Estimates from a network trained on simulations for real and hypothetical materials

[ML-r2SCAN+rVV10 with HSE06 band edges] monoclinic GdTaO4 (001) contacted by cubic YPt3 (100) (remark: this method failed a lab check; 4f levels left out): Φ_Bn = 1.58 eV
[ML-DFT (r2SCAN)] Ta3B4/BeTe (110) Schottky contact: interfacial energy per unit area (γ_int) = 1.91 J/m2
[ML-r2SCAN+rVV10 with HSE06 band edges] monoclinic Ga2O3 (100) covered by cubic BeSe (110): valence band offset (BeSe relative to Ga2O3) = 2.52 eV
[ML-DFT (r2SCAN)] NbGa3/ZnO (10-10) Schottky contact: interfacial energy per unit area (γ_int) = 0.94 J/m2
[ML-DFT (r2SCAN)] MgGa2In [Amm2]: Drude plasma energy ħΩ_p = 8.62 eV
[an ML model of the study of a defect (r2SCAN+rVV10, against HSE06's band edges)] CsAgZnSe2 [Cmme, no. 67], Na_i (remark: further charges may be stable): defect formation energy E_f (E_F at midgap, most favorable chemical potentials) = 1.30 eV
[ML-DFT (r2SCAN)] CdGa2SiN4 [I-42m, no. 121]: bulk modulus = 193 GPa
[ML-HSE06 with spin–orbit coupling] In0.6875Al0.125Ga0.1875As0.875Sb0.125/In0.1875Al0.8125As0.1875Sb0.8125 on InAs0.75Sb0.25(001) (remark: this method failed a lab check): conduction band offset (In0.1875Al0.8125As0.1875Sb0.8125 relative to In0.6875Al0.125Ga0.1875As0.875Sb0.125) = 1.25 eV
[ML-r2SCAN+rVV10] Zr21.1Hf8.8La4.1O66 glass (remark: a learned potential made the glass): formation energy per atom (E_form) = -3.71 eV atom⁻¹
[ML-DFT (r2SCAN)] Sr3Ga18IrRh2 [P2, no. 3]: ΔH_f = -0.46 eV atom⁻¹
[ML-DFT (r2SCAN)] BaSnH4 [Pnma, no. 62]: ΔH_f = -0.37 eV atom⁻¹
[ML-r2SCAN+rVV10] indium-germanium-tellurium-selenium glass (31 at.% In, 39 at.% Ge, 18 at.% Te and 12 at.% Se) (remark: a learned potential made the glass): material density = 5.78 g/cc